Estimates for ideal, clean interfaces

According to estimated r2SCAN+rVV10, marcasite-type NiSb2(010) grown on tetragonal NbAs(001) has a separation work of 2.7 J m-2.
According to estimated r2SCAN+rVV10, rhombohedral KSmS2(0001) grown on orthorhombic CrSBr(001) has a separation work of 0.23 J m-2.
According to estimated r2SCAN+rVV10, tetragonal FePt(100) grown on orthorhombic Pb2OClF(010) (remark: this method failed a lab check: work of separation) has a separation work of 0.8 J m-2.
According to estimated r2SCAN+rVV10, tetragonal PdHg(101) grown on cubic Mo3Ge(100) has a separation work of 2.78 J m-2.
According to estimated r2SCAN+rVV10, trigonal PtSe2(0001) grown on rhombohedral RbLuO2(10-14) (remark: this method failed a lab check: work of separation) has a separation work of 0.48 J m-2.
According to estimated r2SCAN+rVV10, monoclinic TaSe3(001) grown on cubic RuGe(100) (remark: this method failed a lab check: work of separation) has a separation work of 1.37 J m-2.
According to estimated r2SCAN+rVV10, cubic PtAl(111) grown on trigonal La2O3(0001) (remark: this method failed a lab check: work of separation) has a separation work of 1.68 J m-2.
According to estimated r2SCAN+rVV10, cubic NaBr(110) grown on trigonal CuScS2(11-20) has a separation work of 0.51 J m-2.
At the estimated r2SCAN+rVV10 level, tetragonal MoO2(101) grown on orthorhombic LaCrO3(110) (remark: this method failed a lab check: work of separation) shows a separation work of 2.17 J m-2.
According to estimated r2SCAN+rVV10, cubic DyH2(110) grown on orthorhombic FeAl6(100) has a separation work of 1.74 J m-2.
According to estimated r2SCAN+rVV10, Ba(110) on Si-ended Ti3SiC2(0001) (312 MAX structure) (remark: this method has passed no lab check, and failed one on pairs that react) has an ideal work of separation (W_sep) of 2.35 J m-2.
At the estimated r2SCAN+rVV10 level, cementite-type Cr3C(001) grown on monoclinic BiVO4(11-1) (remark: this method failed a lab check: work of separation) shows a separation work of 2.54 J m-2.